- (10-11)-oriented SnInIrBa surface [R-3m]: ML-r²SCAN adsorption energy of H by r2SCAN -0.6 eV
- (111)-oriented AgSr2Ge3 surface [Fmmm]: ML-RPBE adsorption energy of O by RPBE -0.5 eV
- (001)-oriented TiW2 surface [P4/nmm]: ML-BEEF-vdW, on RPBE's structures adsorption energy of OOH by BEEF-vdW 2.0 eV
- (10-13)-oriented Ca4Si8Ni3Ir2Pd3 surface [P3m1]: ML-RPBE adsorption energy of H by RPBE -0.4 eV